Machine-learning estimates, not calculations

{"formula": "PrScO₃(100) [Pnma]/Sr₂Nb₂O₇(010) [Cmc2₁]", "xc": "estimated r²SCAN+rVV10", "separation work [J/m^2]": 1.33}
{"formula": "R-3c TeO3(01-12) on Pmc21 AlGaN2(010) [wurtzite (10-10)]", "xc": "estimated r²SCAN+rVV10", "separation work [J/m^2]": 1.91}
{"formula": "TiAl₃(101) [I4/mmm]/PtSi(101) [Pnma]", "xc": "estimated r²SCAN+rVV10", "separation work [J/m^2]": 3.3}
{"formula": "CdP₂(110) [Pna2₁]/SrMoO₄(001) [I4₁/a]", "xc": "estimated r²SCAN+rVV10", "separation work [J/m^2]": 0.59}
{"formula": "ThN(100) [Fm3̄m]/ThSe(100) [Fm3̄m]", "xc": "estimated r²SCAN+rVV10", "separation work [J/m^2]": 1.25}
{"formula": "Fm-3m Au(111) on P6/mmm TiB2(0001)", "xc": "estimated r²SCAN+rVV10", "separation work [J/m^2]": 4.84}
{"formula": "Ni₃Se₂(101̄1) [R32]/NiS(112̄0) [R3m]", "xc": "estimated r²SCAN+rVV10", "separation work [J/m^2]": 0.96}
{"formula": "CuAlTe₂(110) [I4̄2d]/CuAlO₂(011̄2) [R3̄m]", "xc": "estimated r²SCAN+rVV10", "separation work [J/m^2]": 0.77}